In-Mn-Al compound In2MnAl [P4/mmm, tetragonal] by ML-r2SCAN meta-GGA → formation enthalpy 0.0 eV per atom
ZnSnCO5 [P2_1/c, monoclinic] by ML-r²SCAN+rVV10 → formation enthalpy -1.7 eV per atom